Predictions of a model fitted to DFT (not calculations).

* gold(001)/Ti-terminated Ti2AlN(0001) stack: ML-r2SCAN+rVV10 (remark: this method failed a lab check) work of separation (WoS) 4.6 J m⁻²
* amorphous Hf60Zr40 oxynitride with 10% N: ML-r2SCAN with HSE06's shift (remark: a learned potential made the glass; this method failed a lab check) predicted optical band gap E_g from the Tauc plot 4.1 eV
* intermetallic Hf2RuGa2 (#127): ML-r²SCAN predicted energy gap 0.0 eV
* P42/mnm TaO2(100) on Fm-3m BaF2(111): ML-r2SCAN+rVV10 (remark: this method failed a lab check) work of interfacial separation 1.0 J m⁻²